Estimates, from a fitted model

For each compound: ML-estimated shear modulus [GPa]; ML-estimated bulk modulus [gigapascals]; ML-estimated enthalpy of formation ΔH_f [eV/atom]
Bi2 Mn3 | 20 40 -0.03
Fe₀.₄₆Pd₀.₅₄ | 66 180 -0.12
Ta5F3 | 69 190 -1.29
Br1 Fe1 | 11 22 -0.57
Te₀.₇Se₀.₃ | 15 19 -0.03
O4 Pd1 Ti1 | 80 200 -1.81
Mg1 Mo2 | 64 160 0.10
C1 In1 N1 V3 | 100 190 -0.67